Q: What does ML-r2SCAN+rVV10 shifted to the HSE06 gap give for Sr4Ca3Mg2Bi6 [P21/c]?
A: The refractive index at 589 nm is 4.3.

Q: What does ML-r2SCAN+U+rVV10 shifted to the HSE06 gap give for monoclinic HgMn₅Cl₁₂ [C2/m]?
A: The refractive index at 589 nm is 1.9.